Compound  Symmetry  Case  Method  Remark  Result
AlLu on top of HfO₂  -  -  ML-r2SCAN  a learned potential made the glass  unrelaxed work of separation 3.3 J/m²
La₄GeN₃  P2₁/m  (101) face  an ML model of the study of adsorption in HSE06+D4 (starting from r²SCAN's structures)  -  adsorption energy of S by HSE06+D4 -2.9 eV
TiNi₁₀Ge₂B₃Ru₃  P1  -  ML-r2SCAN  -  bulk modulus 233 GPa
As-Se-Sb glass (43 at.% Se and 4 at.% Sb, balance As)  -  -  ML-r²SCAN+D3  a learned potential made the glass  formation energy 0.0 eV/atom